Estimated by a model fitted to DFT

| Crystal | Method | Remark | Work of separation [J/m2] |
|---|---|---|---|
| fcc Cu(111)/rhombohedral MnTiO$_3$(0001) | ML-r2SCAN+rVV10 | this method failed a lab check: work of separation | 1.19 |
| orthorhombic CoAsS(010)/tetragonal ZnGa$_2$Se$_4$(100) | ML-r2SCAN+rVV10 | - | 0.51 |
| interface between Y(0001) and MoSi$_2$(001) | ML-r2SCAN+rVV10 | this method has passed no lab check, and failed one on pairs that react | 3.8 |
| trigonal NiTe$_2$(0001)/orthorhombic Ti$_3$B$_4$(001) | ML-r2SCAN+rVV10 | - | 2.31 |
| tetragonal Cr$_5$B$_3$(101)/tetragonal TiH$_2$(101) | ML-r2SCAN+rVV10 | - | 3.93 |
| P-6m2 WC(10-10) on F-43m ScNiBi(110) | ML-r2SCAN+rVV10 | this method failed a lab check: work of separation | 2.85 |
| cubic ScPt(110)/tetragonal TiAl(001) | ML-r2SCAN+rVV10 | - | 3.74 |
| orthorhombic Nb$_5$B$_6$(010)/cubic TiW(100) [bcc (100)] | ML-r2SCAN+rVV10 | - | 6.44 |
| CsCl-type NdZn(110)/tetragonal Na$_3$PaF$_8$(110) | ML-r2SCAN+rVV10 | this method failed a lab check: work of separation | 1.2 |
| hexagonal CuScO$_2$(11-20)/cubic Si(110) | ML-r2SCAN+rVV10 | - | 1.92 |
| R-3m As(0001) on Fm-3m BaF2(111) | ML-r2SCAN+rVV10 | this method failed a lab check: work of separation | 0.24 |
| B2 TbMg(110)/monoclinic LaTaO$_4$(100) | ML-r2SCAN+rVV10 | this method failed a lab check: work of separation | 1.42 |
| rhombohedral B$_{13}$C$_2$(01-12)/tetragonal YSi$_2$(101) | ML-r2SCAN+rVV10 | - | 2.93 |
| AlB2-type YSi$_2$(10-11)/hexagonal Re(0001) | ML-r2SCAN+rVV10 | - | 3.6 |
| cubic TiW(111) [bcc (111)]/tetragonal CoGa$_3$(111) | ML-r2SCAN+rVV10 | - | 4.09 |
| I41/amd WB(001) on F-43m CuCl(110) | ML-r2SCAN+rVV10 | this method failed a lab check: work of separation | 1.42 |
| Pm-3m HoMg(110) on P63/mmc Er(10-11) | ML-r2SCAN+rVV10 | - | 2.1 |
| marcasite-type NiSb$_2$(101)/hexagonal Co(0001) | ML-r2SCAN+rVV10 | - | 2.23 |
| cubic MgAl$_2$O$_4$(100)/tetragonal Cu$_2$HgGeS$_4$(001) | ML-r2SCAN+rVV10 | - | 1.17 |
| orthorhombic LaRh(001)/cubic Fe$_4$N(100) | ML-r2SCAN+rVV10 | - | 2.99 |
| γ′-Cu$_3$Al(100)/tetragonal CuInS$_2$(101) | ML-r2SCAN+rVV10 | this method failed a lab check: work of separation | 1.32 |
| P63/mmc CuS(0001) on P63/mmc Nd(0001) | ML-r2SCAN+rVV10 | - | 4.42 |
| rock-salt PaN(100)/tetragonal Ir$_3$Si(001) | ML-r2SCAN+rVV10 | - | 4.47 |
| tetragonal Ni$_3$P(110)/rhombohedral Ni$_3$S$_2$(21-31) | ML-r2SCAN+rVV10 | - | 1.54 |